PtTe2 monolayer/Au(111) interface | ML-r2SCAN+rVV10 with HSE06 band edges (remark: this method failed a lab check) | Schottky barrier height for electrons 0.7 eV
α-In2Se3 monolayer (octahedral In down)/Al(100) interface | ML-r2SCAN+rVV10 with HSE06 band edges (remark: this method failed a lab check) | Schottky barrier height for electrons 0.0 eV
monolayer BiOCl on Ru(10-11) | ML-r2SCAN+rVV10 with HSE06 band edges (remark: this method failed a lab check) | Schottky barrier height for electrons -0.3 eV
WSi2N4 monolayer/V(110) interface | ML-r2SCAN+rVV10 with HSE06 band edges (remark: this method failed a lab check) | Schottky barrier height for electrons 0.5 eV
GaTe monolayer/As(0001) interface | ML-r2SCAN+rVV10 with HSE06 band edges (remark: this method failed a lab check) | Schottky barrier height for electrons 0.7 eV
SnSe monolayer/Re(0001) interface | ML-r2SCAN+rVV10 with HSE06 band edges (remark: this method failed a lab check) | Schottky barrier height for electrons 0.7 eV
α-In2Se3 monolayer (octahedral In down)/Ti(0001) interface | ML-r2SCAN+rVV10 with HSE06 band edges (remark: this method failed a lab check) | Schottky barrier height for electrons 0.5 eV
GaTe monolayer/Sb(0001) interface | ML-r2SCAN+rVV10 with HSE06 band edges (remark: this method failed a lab check) | Schottky barrier height for electrons 0.5 eV
SnO monolayer/Mo(100) interface | ML-r2SCAN+rVV10 with HSE06 band edges (remark: this method failed a lab check) | Schottky barrier height for electrons 2.0 eV
monolayer SnSe on TiC(100) | ML-r2SCAN+rVV10 with HSE06 band edges (remark: this method failed a lab check) | Schottky barrier height for electrons 1.1 eV
monolayer MoTe2 on 1T-TaS2 | ML-r2SCAN+rVV10 with HSE06 band edges (remark: this method failed a lab check) | Schottky barrier height for electrons 1.2 eV
SnS monolayer/RhTe2 interface | ML-r2SCAN+rVV10 with HSE06 band edges (remark: this method failed a lab check) | Schottky barrier height for electrons 1.5 eV